Learned estimates of DFT results for known or invented materials (not calculations).

Task: estimate the ML-r²SCAN result for F2H3O8Rb3S2 [C2].
Answer: bulk elastic modulus 21 GPa

Task: estimate the ML-r2SCAN with HSE06's shift result for amorphous Hf47Al25La21Ta7 oxide (remark: a learned potential made the glass; this method failed a lab check).
Answer: predicted Tauc gap 5.4 eV

Task: estimate the ML-r2SCAN+U result for Ge23O40Sr [Cm].
Answer: modulus of rigidity (G) 53 GPa

Task: estimate the ML-r2SCAN+rVV10 result for amorphous (GeO2)0.925(Ga2O3)0.048(La2O3)0.027 (remark: a learned potential made the glass).
Answer: volumetric mass density 4.0 g/cm3